Machine-learning estimates, not calculations

Crystal	Functional	Remark	Work of interfacial separation [J/m^2]
P-3m1 Sc2C(0001) on F-43m GaN(111)A	ML-r²SCAN+rVV10	this method failed a lab check: work of separation	4.39
Ama2 Sr2SnS4(100) on P2/c InNbO4(010)	ML-r²SCAN+rVV10	-	0.59